Predictions of a model fitted to DFT for materials that may not exist (not calculations):

| Compound | Symmetry | Functional | Hole mass [m_0] |
|---|---|---|---|
| monoclinic CaAg2SiSe4 | P2_1 | ML-DFT (r2SCAN) | 0.55 |
| tetragonal Fr2ZnInH5Cl2 | I4mm | ML-r2SCAN+rVV10 | 0.99 |
| monoclinic AlSc2V2O8 | C2 | ML-r2SCAN+U | 8.2 |
| triclinic La7Zn2Ag7Te8Se8 | P-1 | ML-r2SCAN+rVV10 | 0.65 |
| tetragonal AcNbO4 | I4_1/a | ML-r2SCAN+rVV10 | 2.99 |
| monoclinic Sn3TeS2 | P2_1/m | ML-r2SCAN+rVV10 | 0.307 |
| orthorhombic Ba2CaMnCrO6 | Ima2 | ML-r2SCAN+U | 4.2 |
| Rb2AgLaCl6 | Fm-3m | ML-r2SCAN+rVV10 | 1.23 |
| orthorhombic KNaCr2O7 | Pnma | ML-DFT (r2SCAN) | 10.7 |
| tetragonal Si5O4Se6 | I-42m | ML-DFT (r2SCAN) | 2.50 |
| Sr4SnBr4N3F5 | P1 | ML-DFT (r2SCAN) | 9.6 |
| PbZr31O64 | P-42m | ML-DFT (r2SCAN) | 3.8 |
| monoclinic NbV3Sb4O20 | P2 | ML-r2SCAN+rVV10 | 4.7 |
| tetragonal Sb7At8RhPb8O16 | P-42_1m | ML-DFT (r2SCAN) | 3.4 |
| rhombohedral Cd2LaPaO6 | R3 | ML-DFT (r2SCAN) | 2.42 |
| NpHI6 | C2/m | ML-r2SCAN+rVV10 | 1.40 |
| RbNiF3 | P63/mmc | ML-r2SCAN+U | 16.4 |
| tetragonal CsMn8Be3Tl3F30 | P-4m2 | ML-r2SCAN+U | 26.8 |
| CsYHgTe3 | Cmcm | ML-r2SCAN+rVV10 | 0.44 |
| Ag3AcV2Se6 | P-1 | ML-DFT (r2SCAN) | 1.90 |
| Mg3NbZn2InN6 | P21 | ML-r2SCAN+rVV10 | 1.97 |
| monoclinic YSiBrF4 | P2_1/m | ML-DFT (r2SCAN) | 1.07 |
| triclinic C11H6Cl2FN | P-1 | ML-r2SCAN+rVV10 | 6.9 |
| triclinic C4H10InBrN2O | P-1 | ML-r2SCAN+rVV10 | 5.9 |
| tetragonal TmBi2O4I | P4/mmm | ML-r2SCAN+rVV10 | 0.73 |
| triclinic Cs4MgO4 | P-1 | ML-r2SCAN+U | 7.9 |
| tetragonal BaLaNiRuO6 | I-4 | ML-DFT (r2SCAN) | 4.5 |
| monoclinic Tl2CrPbCO6 | P2_1/c | ML-DFT (r2SCAN) | 2.60 |
| monoclinic LiFe4MnO8 | C2/m | ML-r2SCAN+U | 2.82 |
| triclinic Na2GaMoF8 | P-1 | ML-r2SCAN+U | 17.1 |
| monoclinic Hf3Nb4Bi6P2PbO32 | P2_1 | ML-r2SCAN+U | 5.2 |
| Na2AmCl6 | Cm | ML-DFT (r2SCAN) | 5.1 |